Machine-learning estimates, not calculations

GeO2 (P3121), interstitial B diffusion, α-quartz, charge +1 by ML-estimated HSE06 => migration barrier 1.72 eV
4H-SiC, substitutional In on the C sublattice diffusing with a C vacancy [-2] by ML-r2SCAN => hopping barrier for long-range diffusion 4.63 eV
InGaZnO4 (P2/m), Ba on Ga's site next to P on Zn's site, an ordered alloy by ML-estimated HSE06 => pair binding energy for a Fermi level at the valence band's top -0.27 eV
C (Fd-3m), nearest-neighbour configuration of substitutional B on the C site and Si occupying one C site by estimated HSE06 => energy gain upon B_C(-1) + Si_C(0) + h⁺ → B_C–Si_C(0) 0.29 eV